Calculated results with some random noise added

beta-Si3N4, Si-Si pair (Si_N–Si_N) by approximate HSE06 => transition level above valence band (0/-2) 4.67 eV
polar orthorhombic HfO2 (space group Pca21, No. 29), Sr-C pair (Sr_Hf–C_O) by approximate HSE06 (remark: C_O–Sr_Hf(+5) has rearranged away from the named sites; C_O–Sr_Hf(+5) may not be converged; the host may rearrange around C_O(+6); C_O(+6) may not be converged) => binding energy (positive if they attract) (C_O(+6) + Sr_Hf(-1) → C_O–Sr_Hf(+5)) 2.06 eV